Neither calculated nor measured, every value below is a machine-learned model's estimate of what the named method would find. Some random noise has been added.

Surrogate r2SCAN+rVV10 relaxed film-substrate work of separation for an overlayer of NiAl(110) on Sc-terminated ScB2(11-21) with zirconium at an areal density of 3.6 nm^-2 at the buried interface (remark: this method has passed no lab check, and failed one on pairs that react): 3.13 J/m^2.
The surrogate r2SCAN+rVV10 value of the relaxed interfacial work of separation for a film of Nb(110) on Mo2C(111) with boron at 10.2 atoms per nm² at the interface (remark: this method has passed no lab check, and failed one on pairs that react) is 4.92 J/m^2.
Here the binding energy Eb (positive if bound) for neutral defects for Br on Si's site next to Mn on Ge's site in zinc-blende SiGe (F-43m, an ordered alloy) is given by surrogate HSE06 as 2.1 eV.
This section concerns the Bi(0001)/Mo2C(111) stack with a sheet density of 8.8e14 fluorine atoms per cm² between the layers (remark: this method has passed no lab check, and failed one on pairs that react), whose relaxed film-substrate work of separation in surrogate r2SCAN+rVV10 is about 0.27 J/m^2.
With the surrogate r²SCAN functional, the dopant segregation energy for an interstitial platinum atom at the boundary between Si(100) and a film of YAs (remark: an idealized interface) works out to -2.1 eV.
For N$_{\mathrm{Si}}$–Na$_{\mathrm{i}}$ in Si-I, the surrogate HSE06 pairing energy (isolated defects minus complex) for neutral pair from neutral constituents is about 1.6 eV.
The entry for H on Ge's site next to Ta on Ge's site in zinc-blende SiGe (F-43m, an ordered alloy) records the surrogate HSE06 binding energy (positive if they attract) (between neutral defects) as about 2.46 eV.
The segregation energy obtained with surrogate r²SCAN for interstitial chlorine located at the Si(111)/Hf5Si3 (Mn5Si3 type) boundary (remark: an idealized interface) is -2.4 eV.
For an extra scandium atom on the monolayer and one fluorine atom adsorbed on the sheet on neighbouring sites in ML WS2, the pair stabilization energy (energy saved by combining two neutral defects into a neutral complex) expected from surrogate HSE06 is 5.21 eV.
Our surrogate r²SCAN estimate of the minimum segregation energy (interface minus semiconductor interior, at the most favourable site) for an extra zinc atom between lattice sites at the boundary between Si(111) and a film of RhGa (remark: an idealized interface) is -2.89 eV.
